According to ML-r2SCAN+rVV10, TiSi(110) (Pnma) covered by ScAl3(110) (Pm-3m) (remark: this method failed a lab check) has a work of separation of 2.48 J/m^2.
According to ML-r2SCAN+rVV10, MgSiAs2(001) (I-42d) covered by PtSi(100) (Pnma) (remark: this method failed a lab check) has a work of separation of 2.04 J/m^2.
At the ML-r2SCAN+rVV10 level, SmSI(0001) (R-3m) covered by MoTe2(0001) (P63/mmc) (remark: this method failed a lab check) shows a work of separation of 0.20 J/m^2.
At the ML-r2SCAN+rVV10 level, AlN(0001)A (P63mc) covered by Cu2O(111) (Pn-3m) (remark: this method failed a lab check) shows a work of separation of 3.05 J/m^2.
At the ML-r2SCAN+rVV10 level, Ca3GeO(110) (Imma) covered by YSb(100) (Fm-3m) (remark: this method failed a lab check) shows a work of separation of 0.98 J/m^2.
At the ML-r2SCAN+rVV10 level, Cmcm CrB(010) on Fd-3m LaRh2(100) (remark: this method failed a lab check) shows a work of separation of 4.04 J/m^2.
According to ML-r2SCAN+rVV10, In2O3(110) (Ia-3) covered by TiAlN2(001) (P4/mmm) [rock salt (100)] (remark: this method failed a lab check) has a work of separation of 2.75 J/m^2.
According to ML-r2SCAN+rVV10, As2Te3(100) (C2/m) covered by Ta2Te3(20-1) (C2/m) (remark: this method failed a lab check) has a work of separation of 0.24 J/m^2.
According to ML-r2SCAN+rVV10, ZnV2O6(001) (C2/m) covered by Na(100) (Im-3m) (remark: this method failed a lab check) has a work of separation of 1.35 J/m^2.
At the ML-r2SCAN+rVV10 level, Pm-3m TiRe(110) on F-43m TiPtGe(100) (remark: this method failed a lab check) shows a work of separation of 3.97 J/m^2.
According to ML-r2SCAN+rVV10, BiTi8O7(010) (Cmmm) covered by Sn(101) (I41/amd) (remark: this method failed a lab check) has a work of separation of 1.28 J/m^2.
According to ML-r2SCAN+rVV10, TaB2(0001) (P6/mmm) covered by CaI2(0001) (P-3m1) (remark: this method failed a lab check) has a work of separation of 0.42 J/m^2.